orthorhombic Ga4Li2Sr3As2S6 (Pmna, #53) / ML-HSE06 / estimated energy band gap 2.01 eV
trigonal Ga3AgZrSn (01-12) (P3m1, #156) / ML-r²SCAN / surface energy σ 0.80 J m-2
In2Hg4Sb6IBr3 (Pmc21) / ML-r²SCAN+rVV10 / estimated energy band gap 0.87 eV
rhombohedral MoLaN3 (R3c, #161) / ML-r²SCAN (remark: without LO-TO splitting) / highest-frequency Γ mode without LO–TO splitting 931 cm-1
orthorhombic AlRh2La2 (Cmmm, #65) / ML-r²SCAN, quasi-harmonic to first order / r²SCAN orientation-averaged coefficient of linear thermal expansion at room temperature 12.0 10⁻⁶/K
trigonal Al6ZnSiP8 (P3m1, #156), Si monovacancy (V_Si) / ML-r²SCAN with HSE06 band edges (remark: further charges may be stable) / (1+/0) CTL above the VBM 0.74 eV
orthorhombic La3O4 (Cmcm, #63) / ML-r²SCAN / bulk elastic modulus 114 GPa
cubic ZnSe2(100)/2H-AgAlO2(10-10) interface / ML-r²SCAN+rVV10 (remark: this method failed a lab check) / W_sep 0.57 J m-2
cubic ScN (Fm-3m, #225), neutral N monovacancy (V_N), N-rich regime / ML-r²SCAN+rVV10 / E_form 3.28 eV
Mn3Sb2 (Pnma), neutral Mn vacancy, Mn-rich / ML-r²SCAN / E_form 0.21 eV
cubic Rh (Fm-3m, #225), Ti as a dilute alloying solute / ML-r²SCAN / solution energy referenced to the solute's elemental chemical potential -2.68 eV
tetragonal CuSrBS4 (P42/mnm, #136), S on the Cu site (S_Cu), at the allowed chemical potentials that minimize its formation energy / ML-r²SCAN with HSE06 band edges (remark: further charges may be stable) / formation energy for EF in the middle of the band gap 1.21 eV